Calculated results with some random noise added

## alpha-quartz SiO2 (P3221), complex of germanium substituting for silicon and a Hf_Si substitution
approximate HSE06 results
energy released by the reaction Ge_Si(-1) + Hf_Si(0) → Ge_Si–Hf_Si(-1): 0.49 eV

## β-Ga2O3 (C2/m), Al_Ga-V_Ga complex
approximate HSE06 results
remark: Al_Ga–v_Ga can rearrange into a lower defect; v_Ga can rearrange into a lower defect
energy gain upon Al_Ga(0) + v_Ga(-1) → Al_Ga–v_Ga(-1): 0.27 eV

## HfZrO4 (Pc), Al occupying one Zr site in the first coordination shell of the O monovacancy, an ordered alloy
approximate HSE06 results
E_C − ε(0/-1): 0.74 eV

## In2O3 (Ia-3), interstitial Li diffusion, bixbyite, charge +1
approximate r2SCAN results
migration barrier (in all three dimensions): 0.39 eV